# Machine-learning estimates for possibly hypothetical materials (not calculations)

ML-r²SCAN+U run on Mo(SO4)2 [P-1], at 300 K finished: kL (no isotope scattering) = 1.99 W/(m K)
ML-r²SCAN with HSE06's shift run on amorphous Ge0.49Se0.31As0.2 (remark: a learned potential made the glass; this method failed a lab check) finished: predicted Eg (Tauc) = 0.60 eV
ML-r²SCAN with HSE06 band edges run on Cd2SnGeP4 [No. 82], Va_Ge center (remark: further charges may be stable) finished: (+1/0) level relative to the valence band maximum = 0.35 eV
ML-r²SCAN+rVV10 run on GaSCl [No. 166] finished: hole effective mass = 1.97 m₀
ML-r²SCAN+rVV10 run on AlPO4 (10−12)–Au (111) interface (remark: this method failed a lab check) finished: interface separation energy = 0.39 J/m2
ML-r²SCANh run on Rb2Ge2S5 [No. 15] finished: high-frequency relative permittivity = 3.65
ML-r2SCAN run on P in Cu at 650 K finished: Gibbs free energy of grain boundary segregation = -0.85 eV
an ML model of a dielectric-dependent hybrid+SOC run on BaHf0.5Ti0.5O3/Ba0.5Ca0.5Sn0.75Ti0.25O3 on BaSnO3(001) (remark: this method failed a lab check) finished: Ec(Ba0.5Ca0.5Sn0.75Ti0.25O3) - Ec(BaHf0.5Ti0.5O3) = 0.04 eV